Surrogate-model predictions

| Compound | Case | Functional | Defect-pair binding energy for Sb_Si(+1) + Fe_i(+1) → Sb_Si–Fe_i(+2) [eV] |
|---|---|---|---|
| silicon | Sb_Si-Fe_i pair | ML-estimated HSE06 | -0.4 |